# Surrogate-model predictions for known or invented materials

ML-HSE06 gives CdK₂Br₂F₂ (No. 40) a predicted band gap of 4.88 eV.
ML-HSE06 on a learned potential's paths gives migration of the calcium interstitial in Sc₄CaO₇ (No. 15) (ion charge: 2, path: the easiest) a migration barrier of 0.96 eV.
ML-r2SCAN predicts that Sc₄CTe₂Se (No. 10) has a predicted band gap of 0.00 eV.
ML-r2SCAN+rVV10 predicts that a (123̄2)-oriented LaYSn₃S₆ surface (No. 167) (from the bulk band edges) has an ionization potential of 4.95 eV.
ML-r2SCAN predicts that K3Gd3Se4S2O24 (Pban) has a mean electron mass of 4.6 electron masses.
ML-r2SCAN+rVV10 gives amorphous Si60Ge22Ti18 oxide (remark: a learned potential made the glass) a Young's modulus of 58 GPa.
ML-r2SCAN+rVV10 with HSE06 band edges predicts that Fm-3m BaTe(100) on F-43m GaAs(110), fit 2 has a valence offset (film less substrate) of -0.29 eV.
ML-r2SCAN with HSE06 band edges gives a fluorine-on-oxygen substitution (FO) in AlGaO₃ (No. 33) (remark: further charges may be stable) a transition level above valence band (+1/0) of 5.22 eV.
ML-r2SCAN predicts that Ir₅Si₂ (No. 92) has a shear modulus of 107 GPa.
ML-HSE06 + spin-orbit coupling predicts that Si0.15625Ge0.84375/Si0.03125Ge0.96875 on Si0.25Ge0.75(001) (remark: this method failed a lab check) has a hole barrier from the first layer into the second of -0.13 eV.
ML-r2SCAN with HSE06 band edges predicts that the VPd₂–H-terminated diamond (001) interface (remark: this method failed a lab check) has an electron barrier of 4.77 eV.
an ML model of the study of adsorption in HSE06+D4 (starting from r2SCAN's structures) gives a (111)-oriented TiNiO₃ surface (No. 73) an adsorption energy of OH by HSE06+D4 of 0.98 eV.
ML-r2SCAN+rVV10 predicts that Ba₄B₄GeSe₁₂ (No. 114) has a mean electron mass of 0.78 electron masses.
ML-r2SCAN gives PdSr₂LiS₂ (No. 2) a mean electron mass of 0.69 electron masses.
ML-r2SCAN predicts that amorphous Ga₁₇.₇Hf₁₁.₄Si₄.₁Y₃.₇O₆₃.₁ (remark: a learned potential made the glass) has a static dielectric constant of 13.3.
ML-r2SCAN gives SnTi₃Po₄O₁₆ (No. 5) (remark: without LO-TO splitting) a top optical phonon of 783 cm⁻¹.
ML-HSE06 + spin-orbit coupling predicts that the GaSb₀.₂₅As₀.₇₅/AlP₀.₆₈₇₅As₀.₃₁₂₅ heterojunction on a (001) GaP substrate (remark: this method failed a lab check) has an electron barrier from the first layer into the second of -0.39 eV.
ML-r2SCAN predicts that a (0001)-oriented Pd₁₀Ni₅Fe₄ surface (No. 166) has a surface energy of 1.46 J/m².
ML-HSE06 gives amorphous Si₂₀Ta₁₅.₁O₃₈.₉N₂₅.₉ (remark: a learned potential made the glass) a predicted gap with tail states of 3.20 eV.
ML-r2SCAN gives a (011̄)-oriented Bi₁₆TiO₄₀S₇ surface (No. 1) a surface energy of 0.46 J/m².
ML-r2SCAN+U predicts that AmAsP₂O₈ (No. 12) has a hole mass of 23.9 m_e.
ML-r2SCAN+rVV10 gives amorphous B₂₂.₃Si₁₂Na₅.₆O₆₀.₂ (remark: a learned potential made the glass) a formation energy of -2.66 eV/atom.
ML-r2SCAN+rVV10 gives Bi₃ScS₃O₃ (No. 1) a mean lattice thermal conductivity with one isotope of each element at 300 K by the Boltzmann equation in r2SCAN of 1.67 W/(m K).
ML-r2SCAN with HSE06's shift predicts that amorphous La₁₇.₃Al₁₃.₁Zr₈.₁O₆₁.₆ (remark: a learned potential made the glass; this method failed a lab check) has a predicted Tauc gap of 5.47 eV.